Surrogate-model predictions (not first-principles results).

Within ML-r2SCAN meta-GGA, ScAlSn₂BRhO₈ (#1) is found to have a formation enthalpy of -2.33 eV atom⁻¹. Within ML-r2SCAN meta-GGA, Cr₂Te₂PdRh₉W (#2) is found to have a formation enthalpy of -0.17 eV atom⁻¹. Within ML-r2SCAN meta-GGA, KNa₅Zn₈O₁₁ (#2) is found to have a formation enthalpy of -1.59 eV atom⁻¹. Fr2ZnEuCl6 (Fm-3m) was studied in ML-r2SCAN meta-GGA, where its formation enthalpy equals -2.19 eV atom⁻¹. Within ML-HSE06 hybrid DFT, Al₈SiMn₇O₂₈ (#1) is found to have a formation enthalpy of -2.41 eV atom⁻¹. Pt₅SbP (#123) was studied in ML-r2SCAN meta-GGA, where its formation enthalpy equals -0.25 eV atom⁻¹. Within ML-r2SCAN meta-GGA, CaMgOF₂ (#1) is found to have a formation enthalpy of -3.57 eV atom⁻¹. ordered RaCa₂Se₄.₅S₁.₅ (#2) was studied in ML-r2SCAN meta-GGA, where its formation enthalpy equals -1.57 eV atom⁻¹. Within ML-r2SCAN meta-GGA, V₂RhPt₃ (#25) is found to have a formation enthalpy of -0.58 eV atom⁻¹. CaCd₅As₄ (#85) was studied in ML-r2SCAN+rVV10, where its formation enthalpy equals -0.42 eV atom⁻¹. SrMnCuBi₃Se₃S₄ (#65) was studied in ML-r2SCAN meta-GGA, where its formation enthalpy equals -0.77 eV atom⁻¹. In4SiC4 (P4/nmm) was studied in ML-r2SCAN meta-GGA, where its formation enthalpy equals 0.26 eV atom⁻¹.